{"compound": "Sr3P6O6N8", "space_group": "P-3, No. 147", "method": "ML-r2SCAN", "predicted Eg^dir [eV]": 5.41}
{"compound": "Sn2SiO6", "space_group": "P42/mnm, No. 136", "method": "ML-r2SCAN+U", "predicted Eg^dir [eV]": 2.47}
{"compound": "Cs2ZrN6H12", "space_group": "P2, No. 3", "method": "ML-HSE06", "predicted Eg^dir [eV]": 4.32}
{"compound": "Ac4Si2AsO8Br", "space_group": "P21/m, No. 11", "method": "ML-r2SCAN", "predicted Eg^dir [eV]": 2.91}
{"compound": "AgScCaSr3Te6", "space_group": "P-1, No. 2", "method": "ML-HSE06", "predicted Eg^dir [eV]": 1.89}
{"compound": "MnK2I2Br2", "space_group": "Cmmm, No. 65", "method": "ML-HSE06", "predicted Eg^dir [eV]": 4.43}
{"compound": "Ba4GeAs4", "space_group": "P-43n", "method": "ML-r2SCAN+rVV10", "predicted Eg^dir [eV]": 1.06}
{"compound": "CrFeCuKO4", "space_group": "Pmm2, No. 25", "method": "ML-r2SCAN+U", "predicted Eg^dir [eV]": 1.80}
{"compound": "Zn4N2O", "space_group": "Cmc21, No. 36", "method": "ML-HSE06", "predicted Eg^dir [eV]": 1.30}
{"compound": "CoSc7Te3O21", "space_group": "Cc, No. 9", "method": "ML-HSE06", "predicted Eg^dir [eV]": 3.44}
{"compound": "Ga3BrCl2O6", "space_group": "P1", "method": "ML-r2SCAN", "predicted Eg^dir [eV]": 3.47}
{"compound": "Al20Mg2Li4O33F2", "space_group": "R-3m, No. 166", "method": "ML-HSE06", "predicted Eg^dir [eV]": 6.86}
{"compound": "TlSbO4", "space_group": "C2/m", "method": "ML-r2SCAN0", "predicted Eg^dir [eV]": 2.66}
{"compound": "K6OS2", "space_group": "P-62m, No. 189", "method": "ML-HSE06", "predicted Eg^dir [eV]": 2.78}
{"compound": "Sr2CrO3Cl", "space_group": "P4/nmm", "method": "ML-HSE06", "predicted Eg^dir [eV]": 4.09}
{"compound": "MgGe3N4", "space_group": "P212121, No. 19", "method": "ML-r2SCAN+rVV10", "predicted Eg^dir [eV]": 2.56}